compound; space group; case; functional; remark; (0/−) defect level above the top of the valence band [eV]
Nd2 O2 Te1; I4/mmm, No. 139; Nd-site Mg (Mg_Nd); ML-HSE06 hybrid DFT; "further charges may be stable; 4f levels left out"; 0.00